Estimates, from a fitted model

# ML-estimated bulk modulus [GPa]; ML-estimated Debye temperature [kelvins]; ML-estimated volume per atom [Å³]; ML-estimated formation energy [eV/atom]; ML-estimated indentation hardness [HV]
Li3Al3Cu2O8 129 632 9.1 -2.49 793
Na0.54Ca0.8Mg0.46Ti0.2Si2O6 103 634 11.7 -3.17 893
Li4 Si24 87 581 18.2 -0.07 824
Ta0.18W0.82B 346 550 10.3 -0.47 3026
Lu5Rh3 96 180 22 -0.80 389
La4Se3 61 211 29 -1.86 277
Ta0.96Cr0.04 202 260 17.9 -0.01 205
RbHgTe2 17.8 123 37 -0.61 62